Estimates, from a fitted model

Columns: ML-estimated room-temperature thermal conductivity [W/(m K)]; ML-estimated modulus of rigidity [gigapascals]
R-3m TlNdTe2, 0.99 19
I3N, 1.11 5.3
ScNiAs, 5.4 72
LaI0.94Mg0.06O3, 1.33 31
I-43d Eu3K2Sn2Se8, 0.87 13
Ca6LaAl4SbP8, 1.61 35
CoSbO, 6.3 77
PbSbCl7, 0.73 6.9
ZnSnP0.66As1.34, 2.91 35
La0.01Yb0.99VO4, 4.19 55
NiSn3S6, 1.38 24
Ba0.88Sr0.12SnO3, 5.8 100
Gd2.98Fe5Pb0.02O12, 4.49 70
Cu3TaO3.47Se0.53, 1.21 30
TiAl2S5, 1.73 39
NbCo2S2, 4.60 61
Eu2GdSiCl3O4, 1.86 32
Ba7Nb4WO20, 1.31 51
Rh2SnB2O6F2, 4.03 42
CaTe0.96S0.04, 4.36 27
BaHfTe3, 0.55 21
Cd0.1Ga0.8Sb0.9Te0.2, 3.26 27
KRbSnBr4, 0.441 6.1
CrGeF3, 2.00 22